Machine-learning estimates, not calculations

According to ML-HSE06, the P-C pair (P$_{Si}$–C$_{Si}$) in diamond cubic silicon has an E$_{b}$ (Fermi level at the valence band maximum, positive means attraction) of -0.57 eV.

At the surrogate r²SCAN level, migration of the In$_{Hf}$–v$_{Hf}$ pair in hafnium oxide (#14) (monoclinic, 5- charge state) shows a migration barrier of 2.47 eV.

At the ML-HSE06 level, Ta on Si's site next to a vacancy of C in 4H-SiC (P63mc) shows an E$_{b}$ ((Ta$_{Si}$-v$_{C}$)$^{-2}$ formed from Ta$_{Si}^{0}$ + v$_{C}^{-2}$, positive means attraction) of 3.92 eV.

At the ML-predicted HSE06 level, the vacancy-Be pair (v$_{O}$–Be$_{Si}$) in low quartz (silica) shows an E$_{b}$ ((Be$_{Si}$-v$_{O}$)$^{0}$ formed from Be$_{Si}^{0}$ + v$_{O}^{0}$, positive means attraction) of 5.35 eV.

According to ML-predicted HSE06, the vacancy-vacancy pair (v$_{Zr}$–v$_{Zr}$) in zircon (ZrSiO$_{4}$) has an E$_{b}$ ((v$_{Zr}$-v$_{Zr}$)$^{-6}$ formed from v$_{Zr}^{-4}$ + v$_{Zr}^{-2}$, positive means attraction) of -1.07 eV.

According to ML-estimated HSE06, interstitial Li next to interstitial N in diamond-cubic Ge (Fd-3m) (remark: shallow levels aren't counted) has a (+1/0) donor level above the valence band of 0.08 eV.

According to ML-HSE06, Ca on Zr's site next to Mg on Zr's site in monoclinic ZrO2 (P21/c) has an E$_{b}$ ((Ca$_{Zr}$-Mg$_{Zr}$)$^{-2}$ formed from Ca$_{Zr}^{-2}$ + Mg$_{Zr}^{0}$, positive means attraction) of 0.81 eV.

At the surrogate HSE06 level, Ga on Zr's site next to interstitial Na in HfZrO4 (Pc) (an ordered alloy) shows an E$_{b}$ ((Ga$_{Zr}$-Na$_{i}$)$^{+1}$ formed from Ga$_{Zr}^{0}$ + Na$_{i}^{+1}$, positive means attraction) of 0.45 eV.

According to ML-HSE06, the Nb-C pair (Nb$_{Zn}$–C$_{Zn}$) in wurtzite zinc oxide (#186) has an E$_{b}$ ((C$_{Zn}$-Nb$_{Zn}$)$^{+1}$ formed from C$_{Zn}^{0}$ + Nb$_{Zn}^{+1}$, positive means attraction) of 0.96 eV.

According to estimated r²SCAN, migration of the Te$_{F}$–v$_{F}$ pair in calcium fluoride (#225) (fluorite-type, neutral charge state) has a migration barrier of 2.36 eV.

At the ML-estimated HSE06 level, B on Al's site next to interstitial Na in wurtzite AlN (P63mc) shows an E$_{b}$ (neutral pair from neutral constituents, positive means attraction) of 0.65 eV.

At the estimated HSE06 level, Na on In's site next to interstitial Co in bixbyite In2O3 (Ia-3) shows an E$_{b}$ ((Na$_{In}$-Co$_{i}$)$^{0}$ formed from Na$_{In}^{-2}$ + Co$_{i}^{+2}$, positive means attraction) of 2.36 eV.

According to ML-estimated HSE06, Be on Si's site next to C on N's site in beta-Si3N4 (P63/m) (remark: shallow levels aren't counted) has a (+1/0) donor level above the valence band of 1.2 eV.

At the surrogate HSE06 level, the vacancy-Y pair (v$_{Ga}$–Y$_{Ga}$) in hexagonal gallium nitride shows an E$_{b}$ ((Y$_{Ga}$-v$_{Ga}$)$^{+1}$ formed from Y$_{Ga}^{0}$ + v$_{Ga}^{+1}$, positive means attraction) of 0.46 eV.

At the surrogate HSE06 level, the Ni-Be pair (Ni$_{i}$–Be$_{i}$) in zinc-blende gallium arsenide (#216) shows an E$_{b}$ ((Be$_{i}$-Ni$_{i}$)$^{0}$ formed from Be$_{i}^{0}$ + Ni$_{i}^{0}$, positive means attraction) of 0.45 eV.

At the estimated r²SCAN level, Sb migration by the interstitial mechanism in ZnSe (F-43m) (zinc-blende, charge +1) shows a migration barrier of 0.64 eV.